These calculated values have been blurred a little, so none is exact

4H-SiC in P63mc, As on Si's site next to Cl on C's site by approximate HSE06 => binding energy Eb (As_Si⁺¹ + Cl_C⁺² → (As_Si–Cl_C)⁺³, > 0 is attractive) -0.2 eV
GaN, carbon substitutional on gallium neighboring the fluorine interstitial by approximate HSE06 (remark: C_Ga–F_i can rearrange into a lower defect; F_i can rearrange into a lower defect) => binding energy Eb (C_Ga⁺¹ + Fᵢ⁰ → (C_Ga–Fᵢ)⁺¹, > 0 is attractive) 2.22 eV
monoclinic HfO₂, aluminum substitutional on hafnium neighboring an yttrium substitutional on hafnium by approximate HSE06 (remark: the host may rearrange around Al_Hf–Y_Hf(0); the host may rearrange around Al_Hf(+1)) => binding energy Eb (Al_Hf⁺¹ + Y_Hf⁻¹ → (Al_Hf–Y_Hf)⁰, > 0 is attractive) 1.56 eV
sapphire (Al₂O₃), germanium substitutional on aluminum neighboring a lanthanum substitutional on aluminum by approximate HSE06 => binding energy Eb (Ge_Al⁻¹ + La_Al⁰ → (Ge_Al–La_Al)⁻¹, > 0 is attractive) 0.37 eV
monoclinic ZrO2 in P21/c, Si on Zr's site next to Si on Zr's site by approximate HSE06 => binding energy Eb (Si_Zr⁰ + Si_Zr⁺¹ → (Si_Zr–Si_Zr)⁺¹, > 0 is attractive) 0.76 eV
diamond cubic Si in Fd-3m, vacancy of Si next to a vacancy of Si by approximate HSE06 => binding energy Eb (V_Si⁰ + V_Si⁺¹ → (V_Si–V_Si)⁺¹, > 0 is attractive) 2.55 eV